Machine-learning estimates, not calculations

[estimated HSE06] monoclinic HfO2 in P21/c, complex of B on the Hf site and Lu in place of one Hf atom: neutral-state association energy = 1.39 eV
[ML-HSE06] 4H-SiC in P63mc, Al_Si-Zn_Si pair: binding energy evaluated at the conduction band's bottom = -0.96 eV